ML-DFT (r2SCAN) gives a solid solution of chromium in platinum at a temperature of 750 K a ΔG_seg at grain boundaries of 0.1 eV.

ML-DFT (r2SCAN) predicts that NaSc4S5 (R-3m) has a compression modulus of 78 GPa.

ML-DFT (r2SCAN) predicts that a film of Zr₃Ga₂ on germanium(110) has an interface energy per unit area of -0.2 J/m2.

ML-DFT (r2SCAN) gives amorphous (Ta₂O₅)₀.₄(ZrO₂)₀.₄₆₂(Bi₂O₃)₀.₁₃₈ (remark: a learned potential made the glass) a static dielectric constant ε0 of 22.

ML-r2SCAN with HSE06 band edges predicts that a lithium-on-strontium substitution in feldspar-type SrGa₂Si₂O₈ (remark: further charges may be stable) has an ε(0/−) − Ev of 1.8 eV.

ML-r2SCAN+rVV10 with HSE06 band edges predicts that I-4 ZnGa2Se4(100) on I-42m Cu2CdGeSe4(001) has a valence-band edge of ZnGa₂Se₄ above that of Cu₂CdGeSe₄ of -2.0 eV.

ML-DFT (r2SCAN) gives Sr₁₄Ca₇Hg₃O₂₄ (P2₁3, #198) a G-modulus of 43 GPa.

ML-optB86b-vdW gives Ge₃Pd₄PbF₁₆ (P2, #3) an estimated Eg of 0.6 eV.

ML-DFT (r2SCAN) predicts that the (101) surface of Y4Si7 (C2/m) has a WF of 3.9 eV.

ML-DFT (r2SCAN) gives CsBiOsH6 (Cmm2) a mh of 3.0 m_0.

an ML model of a learned potential gives amorphous (Al₂O₃)₀.₄₈₁(MgO)₀.₄₈₉(SiO₂)₀.₀₃ a mass density (ρ) of 2.9 g/cm^3.

ML-DFT (r2SCAN) predicts that a (111)-oriented Fe₂₁In₂Al₆ surface (Fm3̄m, #225) has a r²SCAN adsorption energy of NH₃ of -0.9 eV.

ML-G0W0 with spin-orbit coupling gives ThAsPd₂S₅ (C2/m, #12) an estimated Eg of 1.1 eV.

ML-r2SCAN with HSE06 band edges gives a film of Ti₃Ir on Ga₂AsP(001) (remark: this method failed a lab check) an n-type SBH of 0.9 eV.

ML-DFT (r2SCAN) predicts that the (130) surface of RbNa2LiF4 (Cmcm) has a γ_surf of 0.4 J/m2.

ML-DFT (r2SCAN) predicts that the a-SiO₂/a-HfO₂ heterostructure with a ternary oxide interlayer of 75 cation% Ti and 25 cation% Mg (remark: a learned potential made the glass; this method failed a lab check; the HfO2 is largely crystalline) has a threshold voltage shift ΔVth of -0.13 V.